Machine-learning estimates, not calculations

Compound; Functional; Remark; Ideal work of separation [J m-2]
tetragonal TaMoN(001) deposited on cubic CaTe(100); ML-estimated r2SCAN+rVV10; this method failed a lab check: work of separation; 0.82
fcc Al(110) deposited on fcc Rh(111); ML-estimated r2SCAN+rVV10; -; 4.58
hexagonal Nb₃Se₄(101̄0) deposited on MoSi2-type TaNi₂(112); ML-estimated r2SCAN+rVV10; -; 2.12
rhombohedral Sb₂Te₃(0001) deposited on trigonal MgO₂H₂(0001); ML-estimated r2SCAN+rVV10; -; 0.22
cubic ZnS(111)A deposited on rhombohedral Bi₂Te₂Se(0001); ML-estimated r2SCAN+rVV10; -; 0.24
Pm-3m Fe4N(100) on P42/n Zr3Si(100); ML-estimated r2SCAN+rVV10; -; 3.74
orthorhombic Nb₂C(011) deposited on double perovskite Ca₃WO₆(001); ML-estimated r2SCAN+rVV10; this method failed a lab check: work of separation; 1.89
Pm-3m SrZrO3(100) on Pa-3 PtP2(100); ML-estimated r2SCAN+rVV10; -; 1.49
Cmcm YBO3(100) on P42/m PdS(110); ML-estimated r2SCAN+rVV10; -; 0.75
hexagonal MoC(112̄0) deposited on hexagonal Na₃P(0001); ML-estimated r2SCAN+rVV10; this method failed a lab check: work of separation; 1.35
Rh(111) on a TiO₂(001) (anatase structure) substrate; ML-estimated r2SCAN+rVV10; this method failed a lab check: a work of adhesion's change between two substrates; 1.51
CrB-type TaB(010) deposited on cubic TiW(110) [bcc (110)]; ML-estimated r2SCAN+rVV10; -; 5.85
B2 VTc(110) deposited on tetragonal AgGaS₂(101); ML-estimated r2SCAN+rVV10; this method failed a lab check: work of separation; 2.47
fcc Al(100) deposited on rhombohedral Ca₂AsI(101̄4); ML-estimated r2SCAN+rVV10; this method failed a lab check: work of separation; 0.71
Pbam Bi2Al4O9(100) on Pm-3m TlBr(100); ML-estimated r2SCAN+rVV10; -; 0.65
Pd(001) on a Mo-ended Mo₂B(001) (CuAl2 structure) substrate; ML-estimated r2SCAN+rVV10; this method has passed no lab check, and failed one on pairs that react; 5.33
Re(0001) on a LaAlO₃(101̄4) (rhombohedral perovskite structure) substrate; ML-estimated r2SCAN+rVV10; this method failed a lab check: a work of adhesion's change between two substrates; 1.5
orthorhombic Zr₃AlN(001) deposited on Td-TaIrTe₄(001); ML-estimated r2SCAN+rVV10; -; 1.48
Pm-3n V3Si(111) on P2/c ZnWO4(110); ML-estimated r2SCAN+rVV10; this method failed a lab check: work of separation; 3.36
antiperovskite Ti₃AlN(111) deposited on orthorhombic Ag₂SeO₄(001); ML-estimated r2SCAN+rVV10; this method failed a lab check: work of separation; 5.29
rhombohedral PdCoO₂(011̄2) deposited on orthorhombic CuTe(001); ML-estimated r2SCAN+rVV10; -; 0.55
La(111) on a Sn-ended Ti₂SnC(0001) (211 MAX structure) substrate; ML-estimated r2SCAN+rVV10; this method has passed no lab check, and failed one on pairs that react; 2.67
hexagonal Zr(0001) deposited on trigonal CaMg₂Sb₂(0001); ML-estimated r2SCAN+rVV10; this method failed a lab check: work of separation; 1.64
hexagonal Ru(101̄1) deposited on rutile CoF₂(101); ML-estimated r2SCAN+rVV10; this method failed a lab check: work of separation; 1.29